Formula & Space group & Theory & Result \\
\hline
tetragonal ordered Zr$_{0.8}$Hf$_{0.2}$Ir & P4/mmm & ML-DFT (r2SCAN) & ω$_{p}$ 5.55 eV \\
orthorhombic Lu$_{2}$OsB$_{6}$ & Pbam & ML-DFT (r2SCAN) & ω$_{p}$ 1.73 eV \\
monoclinic Ti$_{2}$Pd$_{3}$Au$_{4}$ & P2$_{1}$/c & ML-DFT (r2SCAN) & ω$_{p}$ 2.70 eV \\
orthorhombic Mn$_{2}$Ga$_{6}$P & P2$_{1}$2$_{1}$2 & ML-DFT (r2SCAN) & ω$_{p}$ 2.41 eV \\
tetragonal Pt$_{4}$Cu$_{3}$Ga & I4/mmm & ML-r2SCAN, from the Fermi surface & ⟨ħω_p⟩ 5.77 eV \\
monoclinic Y$_{4}$CuSO$_{2}$ & P2/m & ML-r2SCAN+rVV10 & ω$_{p}$ 2.80 eV \\
Nb16Al5In2Sb2As2 & P-3m1 & ML-DFT (r2SCAN) & ω$_{p}$ 2.30 eV \\
BaRh2Zn & Pmmn & ML-DFT (r2SCAN) & ω$_{p}$ 2.71 eV \\
monoclinic Sc$_{2}$MnGe$_{2}$ & C2/m & ML-DFT (r2SCAN) & ω$_{p}$ 1.13 eV \\
Ni3AuZn2 & P4/mmm & ML-DFT (r2SCAN) & ω$_{p}$ 5.45 eV \\
tetragonal CaYPd$_{6}$ & P4/mmm & ML-DFT (r2SCAN) & ω$_{p}$ 4.37 eV \\
triclinic Eu$_{7}$Y$_{5}$Nb$_{7}$Pt$_{2}$O$_{40}$ & P1 & ML-DFT (r2SCAN) & ω$_{p}$ 0.27 eV \\
monoclinic TiRuPt$_{3}$ & C2/m & ML-DFT (r2SCAN) & ω$_{p}$ 3.40 eV \\
tetragonal Er$_{6}$NbIn$_{2}$As$_{6}$ & P4/mmm & ML-DFT (r2SCAN) & ω$_{p}$ 2.98 eV \\
orthorhombic Ca$_{2}$PdIrGe$_{2}$ & Ibam & ML-DFT (r2SCAN) & ω$_{p}$ 3.15 eV \\
orthorhombic YZn$_{10}$Al$_{2}$ & Fmmm & ML-DFT (r2SCAN) & ω$_{p}$ 5.34 eV \\
triclinic Rh$_{4}$Se$_{7}$ & P$\bar{1}$ & ML-r2SCAN+U & ω$_{p}$ 1.08 eV \\
tetragonal YAu$_{2}$InGa & P4/nmm & ML-DFT (r2SCAN) & ω$_{p}$ 5.41 eV \\
hexagonal Ni$_{6}$BAs$_{2}$ & P$\bar{6}$2m & ML-DFT (r2SCAN) & ω$_{p}$ 3.69 eV \\
Nb18In3Si3Te3S4 & C2/m & ML-DFT (r2SCAN) & ω$_{p}$ 2.24 eV \\
orthorhombic SrYSi$_{6}$B$_{2}$ & Pmma & ML-DFT (r2SCAN) & ω$_{p}$ 3.88 eV \\
orthorhombic Ti$_{8}$V$_{5}$Zn$_{7}$Au & Cmmm & ML-DFT (r2SCAN) & ω$_{p}$ 2.03 eV \\
tetragonal Y$_{2}$PdCu$_{3}$Ge$_{4}$ & P$\bar{4}$m2 & ML-DFT (r2SCAN) & ω$_{p}$ 4.92 eV \\
Ba3Ga5 & Cmcm & ML-DFT (r2SCAN) & ω$_{p}$ 2.16 eV \\